Source of all values: a machine-learned model estimating the named method's output, not calculations or measurements. Some random noise has been added.

Note on an overlayer of Cu(001) on TiSi-ended Mn5Si3-type Ti5Si3(10-11) with H at 13.1 atoms per nm² at the buried interface (remark: this method has passed no lab check, and failed one on pairs that react): relaxed work of adhesion with surrogate r2SCAN+rVV10 is 2.1 J/m2.
If you need the relaxed work of separation (impurity left on the energetically preferred surface) for Cu(111) on Ti-ended 211 MAX-type Ti2SC(0001) with 6.5e14 atoms/cm² of F where the two meet (remark: not checked against measurements), surrogate r2SCAN gives 0.8 J/m2.
Applied to a film of Sc(0001) on sinoite-type Si2N2O(110) with a sheet density of 1.4e15 C atoms per cm² at the interface (remark: not checked against measurements), surrogate r2SCAN gives the relaxed work of separation as 1.01 J/m².
Surrogate r2SCAN puts the work of separation (relaxed separated slabs minus the joined interface, per unit area, with the impurity on its preferred side) for the Rh(001)-on-PdCoO2(01-12) (delafossite structure) interface carrying a sheet density of 1.2e15 S atoms per cm² (remark: not checked against measurements) at 0.32 J/m².
Entry for Cd(0001) on HfO2(001) (baddeleyite structure) with 5.7e14 atoms/cm² of H where the two meet (remark: not checked against measurements): surrogate r2SCAN work of separation (relaxed separated slabs minus the joined interface, per unit area, with the impurity on its preferred side) = 0.1 J/m2.
For Ta(110) deposited over 8.6e14 S atoms per square centimetre on ZrN(001) (rock salt structure) (remark: not checked against measurements), the relaxed work of separation (cost per unit area of detaching the film, with the impurity on the more favourable face) at the surrogate r2SCAN level of theory is about 1.3 J/m².
If surrogate r2SCAN+rVV10 is used for the La(111)/W-ended WC(0001) (tungsten carbide structure) boundary decorated with Mg at an areal density of 12.5 nm^-2 (remark: this method has passed no lab check, and failed one on pairs that react), the resulting relaxed film-substrate work of separation is 1.9 J/m2.
Property: relaxed adhesion energy (work per area to split the interface, minimized over which surface keeps the impurity); system: a layer of V(110) on a substrate of rutile-type TiO2(100) with Zr at 0.23 monolayer coverage sandwiched between them (remark: not checked against measurements); surrogate r2SCAN value: 3.0 J/m².
For an interface holding 13.1 atoms/nm² of O between TiN(001) and C49-type TiSi2(111) (remark: not checked against measurements), the surrogate r2SCAN interfacial work of separation is about 0.1 J/m².
Our surrogate r2SCAN estimate of the relaxed work of adhesion for the W(110)/Pd2Si(11-21) (Fe2P structure) interface after the addition of 10.4 atoms of H per square nanometre (remark: not checked against measurements) is 1.5 J/m2.
